Machine-learning estimates for possibly hypothetical materials (not first-principles results).

Calculations on CsTaAtO6 [P312] with ML-HSE06 yield an estimated band-gap energy of 0.93 eV. With ML-HSE06, we obtain for TaTiF<sub>7</sub> [I2<sub>1</sub>2<sub>1</sub>2<sub>1</sub>] an estimated band-gap energy of 1.87 eV. Calculations on Fe<sub>2</sub>Li<sub>4</sub>O<sub>5</sub> [P-1] with ML-HSE06 yield an estimated band-gap energy of 3.65 eV. Calculations on TeGeS [Cmcm] with ML-HSE06 yield an estimated band-gap energy of 0.00 eV. Calculations on C<sub>12</sub>H<sub>12</sub>Pa<sub>2</sub>OS [P2<sub>1</sub>] with ML-HSE06 yield an estimated band-gap energy of 2.93 eV. With ML-G0W0 with spin-orbit coupling, we obtain for Hg<sub>3</sub>B<sub>7</sub>AsP<sub>12</sub> [P-1] an estimated band-gap energy of 1.20 eV. With ML-HSE06, we obtain for (RuF3)(AsF4) [P213] an estimated band-gap energy of 3.06 eV. With ML-GW (G₀W₀@r2SCAN), we obtain for CdAg<sub>2</sub>SiO<sub>4</sub> [Pmn2<sub>1</sub>] an estimated band-gap energy of 1.88 eV. Calculations on Ta<sub>6</sub>RhC<sub>3</sub>S<sub>6</sub> [C2/m] with ML-HSE06 yield an estimated band-gap energy of 0.00 eV. With ML-DD-r2SCANH with spin-orbit coupling, we obtain for ZrScLuCaS<sub>6</sub> [C2] an estimated band-gap energy of 2.84 eV. With ML-HSE06, we obtain for ordered BeSnSb<sub>0.5</sub>P<sub>1.5</sub> [C2] an estimated band-gap energy of 1.02 eV. Calculations on C<sub>2</sub>H<sub>3</sub>NaN<sub>8</sub>O<sub>2</sub> [P-1] with ML-HSE06 yield an estimated band-gap energy of 4.43 eV. Calculations on Si<sub>5</sub>Te<sub>9</sub>As<sub>6</sub>W<sub>6</sub>Se<sub>8</sub> [P-1] with ML-HSE06 yield an estimated band-gap energy of 1.18 eV. With ML-DD-RSH-CAM, we obtain for SrH<sub>2</sub>O [P2<sub>1</sub>/m] an estimated band-gap energy of 6.91 eV. Calculations on C<sub>7</sub>H<sub>6</sub>N<sub>4</sub> [P2<sub>1</sub>/c] with ML-HSE06 yield an estimated band-gap energy of 4.25 eV. With ML-HSE06, we obtain for ordered Mg<sub>0.125</sub>Zn<sub>0.875</sub>Te [F-43m] an estimated band-gap energy of 2.28 eV. With ML-HSE06, we obtain for LaAu2InGe [P4/nmm] an estimated band-gap energy of 0.00 eV. Calculations on Be<sub>2</sub>MgTe<sub>3</sub> [Cc] with ML-HSE06 yield an estimated band-gap energy of 2.82 eV. Calculations on ZnIn2SnN4 [Pmn21] with ML-evGW0 yield an estimated band-gap energy of 1.00 eV. Calculations on Na3Ba2SbO6 [Pnma] with ML-GW (G₀W₀@r2SCAN) yield an estimated band-gap energy of 5.00 eV. With ML-HSE06, we obtain for Al<sub>2</sub>Mn<sub>2</sub>C<sub>3</sub> [R-3m] an estimated band-gap energy of 0.00 eV. With ML-G0W0 with spin-orbit coupling, we obtain for Sc<sub>4</sub>O<sub>6</sub>H<sub>2</sub>Se [R-3m] an estimated band-gap energy of 2.94 eV. Calculations on SnAlInO<sub>5</sub> [Pnnm] with ML-HSE06 yield an estimated band-gap energy of 3.63 eV. Calculations on Ge<sub>2</sub>S [Cmcm] with ML-HSE06 yield an estimated band-gap energy of 0.17 eV. Calculations on AlBa2LuSe5 [Cmc2_1, #36] with ML-HSE06 yield an estimated band-gap energy of 2.46 eV. Calculations on Ti<sub>5</sub>Po<sub>8</sub> [Cmmm] with ML-HSE06 yield an estimated band-gap energy of 0.00 eV. With ML-HSE06+D3, we obtain for AgSbTeSe [P3m1] an estimated band-gap energy of 0.83 eV. Calculations on C<sub>11</sub>H<sub>9</sub>N<sub>3</sub>O [P-1] with ML-HSE06 yield an estimated band-gap energy of 3.40 eV. Calculations on Sn<sub>3</sub>LiSbTe<sub>5</sub> [Cm] with ML-HSE06 yield an estimated band-gap energy of 0.47 eV. With ML-G0W0 with spin-orbit coupling, we obtain for RhSb<sub>3</sub> [P-4c2] an estimated band-gap energy of 0.24 eV. Calculations on Ru<sub>2</sub>SrO<sub>6</sub> [P6<sub>3</sub>/mcm] with ML-HSE06 yield an estimated band-gap energy of 2.36 eV. With ML-HSE06, we obtain for Ba2Sr(PO4)2 [C2/m] an estimated band-gap energy of 6.78 eV.